Neural-network predictions for real and hypothetical materials

When non-crystalline 75SnO₂-13.8Al₂O₃-11.2In₂O₃ (mol%) is calculated with ML-r2SCAN+rVV10 (remark: a learned potential made the glass), the mass density is 6.10 g/cm3.

We ran ML-r2SCAN+rVV10 on non-crystalline Si₀.₈₃Zr₀.₁₇O₁.₁₀₆N₀.₅₉₆ (remark: a learned potential made the glass) and found that its mass density is 3.09 g/cm3.